Estimates for ideal, clean interfaces

| Formula | Functional | Remark | Work of separation [J/m²] |
|---|---|---|---|
| P6222 NbGe2(10-11) on C2/m Ni3Sn4(100) | estimated r²SCAN+rVV10 | - | 2.6 |
| hexagonal NiAs(10-10) grown on β-W(110) | estimated r²SCAN+rVV10 | - | 4.3 |
| bcc Na(110) grown on cubic AlAs(110) | estimated r²SCAN+rVV10 | this method failed a lab check: work of separation | 0.9 |
| cubic HfB<sub>12</sub>(110) grown on rhombohedral RbYS<sub>2</sub>(10-14) | estimated r²SCAN+rVV10 | this method failed a lab check: work of separation | 1.2 |
| cubic NiAl(110) grown on hexagonal Nb<sub>4</sub>AlC<sub>3</sub>(0001) | estimated r²SCAN+rVV10 | - | 4.1 |
| P63/mmc AuSn(0001) on P-62m TaN(11-20) | estimated r²SCAN+rVV10 | - | 1.2 |
| P63/mmc Nb4AlC3(0001) on Cmcm YGe(001) | estimated r²SCAN+rVV10 | - | 2.8 |
| La(001) on BN(110) (zinc blende structure) | estimated r²SCAN+rVV10 | this method failed its lab check | 1.7 |
| Cu<sub>3</sub>Au(111) in contact with TiO<sub>2</sub>(101) (rutile type) | estimated r²SCAN+rVV10 | this method failed a lab check: a work of adhesion's change between two substrates | 1.2 |
| orthorhombic V<sub>3</sub>B<sub>4</sub>(001) grown on orthorhombic TcP<sub>3</sub>(100) | estimated r²SCAN+rVV10 | this method failed a lab check: work of separation | 3.4 |
| fluorite-type PtIn<sub>2</sub>(110) grown on tetragonal Zn<sub>3</sub>P<sub>2</sub>(100) | estimated r²SCAN+rVV10 | this method failed a lab check: work of separation | 1.4 |
| R-3m NaYS2(0001) on P63mc ZnS(0001)B | estimated r²SCAN+rVV10 | - | 0.4 |
| hexagonal NbSe<sub>2</sub>(0001) grown on hexagonal HfB<sub>2</sub>(10-11) | estimated r²SCAN+rVV10 | - | 1.3 |
| cubic ZrRu(100) grown on cubic ScS(100) | estimated r²SCAN+rVV10 | - | 2.7 |
| pyrochlore Bi<sub>2</sub>Ir<sub>2</sub>O<sub>7</sub>(111) grown on orthorhombic FeAl<sub>6</sub>(001) | estimated r²SCAN+rVV10 | - | 3.3 |
| P-3m1 Ni2In3(10-10) on P63/mmc AuSn(0001) | estimated r²SCAN+rVV10 | - | 2.4 |
| C2/m TaAs2(20-1) on Pnma PdGe(111) | estimated r²SCAN+rVV10 | - | 2 |
| cubic LaPb<sub>3</sub>(100) grown on bcc W(110) | estimated r²SCAN+rVV10 | - | 2.6 |
| Pm-3m LaZn(110) on R-3c Ni3C(10-14) | estimated r²SCAN+rVV10 | - | 3.5 |
| tetragonal Cs<sub>2</sub>HgO<sub>2</sub>(110) grown on tetragonal Sr<sub>2</sub>ZnN<sub>2</sub>(001) | estimated r²SCAN+rVV10 | - | 0.6 |
| fcc Th(100) grown on cubic MgAl<sub>2</sub>O<sub>4</sub>(100) | estimated r²SCAN+rVV10 | this method failed a lab check: work of separation | 2.2 |
| Pm-3m ZrRu(110) on R-3m Ba3V2O8(01-12) | estimated r²SCAN+rVV10 | this method failed a lab check: work of separation | 1.3 |
| rhombohedral Ni<sub>3</sub>Se<sub>2</sub>(10-11) grown on monoclinic CoGe(110) | estimated r²SCAN+rVV10 | - | 1.8 |
| L10 NbIr(100) grown on monoclinic YNbO<sub>4</sub>(010) | estimated r²SCAN+rVV10 | this method failed a lab check: work of separation | 1.7 |